# ML estimates for materials that may not exist (not simulated directly)

- AlGaB6S12 (Cmc21): ML-r2SCAN+rVV10 shifted to the HSE06 gap c-axis refractive index at 589 nm 2.56
- Ag<sub>2</sub>HfTe<sub>3</sub>O<sub>12</sub> (#37): ML-r2SCAN shifted to the HSE06 gap c-axis refractive index at 589 nm 2.06